Al<sub>0.6875</sub>Ga<sub>0.3125</sub>As<sub>0.5625</sub>P<sub>0.4375</sub>–AlAsP (P content 56.25%) heterointerface on Al<sub>0.9375</sub>Ga<sub>0.0625</sub>P(001) by ML-HSE06 with spin–orbit coupling → predicted first layer's gap 1.8 eV
InP–AlAsSb (Sb content 43.75%) heterointerface on AlSb(001) by ML-HSE06 with spin–orbit coupling → predicted first layer's gap 0.7 eV
ZnCdSe (Zn content 43.75%)–Cd<sub>0.25</sub>Mg<sub>0.75</sub>S<sub>0.6875</sub>Se<sub>0.3125</sub> heterointerface on ZnTe(001) by ML-HSE06 with spin–orbit coupling → predicted first layer's gap 1.5 eV
ZnCdSe (Zn content 6.25%)–InAsP (P content 62.5%) heterointerface on In<sub>0.3125</sub>Ga<sub>0.6875</sub>As(001) by ML-HSE06 with spin–orbit coupling → predicted first layer's gap 1.3 eV